Machine-learning estimates, not calculations

We ran ML-estimated HSE06 on I on O's site next to Li on Al's site in alpha-Al2O3 (R-3c) and found that its equilibrium binding energy at the conduction band's bottom is 0.43 eV.
When the Li_Hf-V_Hf complex in monoclinic HfO2 is calculated with ML-HSE06, the binding energy when E_F lies at the conduction band's bottom is -1.6 eV.
We ran surrogate HSE06 on the 1NN complex of N substituting for C with Ga on the C sublattice in 4H-SiC (remark: shallow levels aren't counted) and found that its transition level for +2/+1 relative to the VBM is 0.22 eV.
We ran surrogate HSE06 on Te on N's site next to interstitial N in wurtzite GaN (P63mc) and found that its binding energy for all-neutral constituents is 1.15 eV.